These calculated values have been blurred a little, so none is exact.

As for GeH/MoSSe bilayer, the CBO (GeH − MoSSe) with approximate r²SCAN+rVV10 with HSE06 band edges comes out at 0.19 eV.
Evaluating the CBO (Bi2Te3 − Sb2Te3) for Bi2Te3/Sb2Te3 bilayer with approximate r²SCAN+rVV10 with HSE06 band edges gives -0.5 eV.
If approximate r²SCAN+rVV10 with HSE06 band edges is used for YOBr on WS2, the resulting CBO (YOBr − WS2) is about 1.86 eV.
Property: CBO (In2Se3-oct − CdI2); system: In2Se3-oct/CdI2 bilayer; approximate r²SCAN+rVV10 with HSE06 band edges value: about -1.98 eV.
Approximate r²SCAN+rVV10 with HSE06 band edges puts the CBO (ZrSSe − WTeS) for ZrSSe/WTeS bilayer at about -0.73 eV.
In the approximate r²SCAN+rVV10 with HSE06 band edges description of MoSe2/GaS bilayer, the CBO (MoSe2 − GaS) is about -0.26 eV.
We report the approximate r²SCAN+rVV10 with HSE06 band edges CBO (WSSe − PtSTe) for WSSe on PtSTe as 0.22 eV.
The table lists the approximate r²SCAN+rVV10 with HSE06 band edges CBO (GeSe − SnSe2) for GeSe/SnSe2 bilayer (remark: unreliable, as it has next to no gap) as about 1.08 eV.
The CBO (Mo0.5W0.5Te2 − ZrS2) that approximate r²SCAN+rVV10 with HSE06 band edges assigns to Mo0.5W0.5Te2/ZrS2 bilayer (remark: unreliable, as it has next to no gap) is 1.23 eV.
In this work, the CBO (WSeS − MoTe2) for WSeS on MoTe2 at the approximate r²SCAN+rVV10 with HSE06 band edges level is -0.03 eV.
